Estimates from a network trained on simulations for known or invented materials.

ScW6Mo5 (Immm) by ML-r2SCAN -> g(EF) 0.467 per eV per atom
Y3AlB4 (Pmmm) by ML-r2SCAN -> imaginary part of the interband dielectric function at 1.5 eV 14.7
Cu2InSb (P-3m1) by ML-PBEsol -> volumetric mass density 7.96 g cm⁻³
F (Pa-3) by ML-r2SCAN+rVV10 shifted to the HSE06 gap -> direct absorption edge (α = 1 μm⁻¹) 6.96 eV
Sc2MgAl4Si3 (Amm2) by ML-r2SCAN -> elastic stiffness constant C33 166 GPa
Mo6B5 (Amm2) by ML-r2SCAN -> Re εr at 633 nm wavelength -5.9
BeCdSnTe2Se4 (P21) by ML-r2SCAN+rVV10 and r2SCAN -> maximum energy harvesting figure of merit 0.45 GPa
Sr3ZnGe2O8 (C2/c) by ML-r2SCAN -> modulus of elasticity in tension 109 GPa